Machine-learning estimates, not calculations

a tetragonal SrGa₄(101)/trigonal neodymium oxide (011̄1) stack was studied in ML-r2SCAN+rVV10 (remark: this method failed a lab check: work of separation), where its work of separation equals 1.11 J/m².